Estimates, from a fitted model

# ML-estimated band gap [electron-volts]; ML-estimated energy of formation [eV per atom]; ML-estimated atomic volume [Å³ per atom]
SrAl2S4 (strontium thioaluminate) (space group #140): 4.93, -1.75, 23.2
B0.02In0.98P: 1.34, -0.33, 24.9
Cd3Bi2S2Cl8: 3.14, -1.04, 25.4
BeS0.98O0.02: 4.28, -1.24, 14.27
NaSb0.85P0.15: 0.88, -0.36, 28.9
Ca3Lu4O9: 5.59, -3.63, 14.03
Sr2Sb7HO14: 2.95, -1.80, 16.69
Bi13Na9S24: 1.02, -0.67, 24.5
Bi2CaSe4: 0.61, -0.82, 28.1
Bi1.9O3Y0.1: 3.05, -1.37, 16.37
Ge(SO3)2: 5.79, -1.43, 14.21
NiCd4S5: 1.88, -0.66, 22.3
Yb0.97La0.03Te: 1.65, -1.79, 32.3
InCuSe0.31S1.69: 1.34, -0.58, 21.6
CuIn4.7Cr0.3Te8 (space group #121): 0.72, -0.37, 33.0
ordered Ge0.5Si0.5S2: 3.55, -0.65, 23.1